Surrogate-model predictions

## HfSe$_{2}$ (0001) on P (010)
ML-estimated r²SCAN+rVV10 results
ideal work of separation (W$_{sep}$): 0.3 J/m2

## Ru (0001) on Li$_{3}$Sb (111)
ML-estimated r²SCAN+rVV10 results
remark: this method failed a lab check: work of separation
ideal work of separation (W$_{sep}$): 1.84 J/m2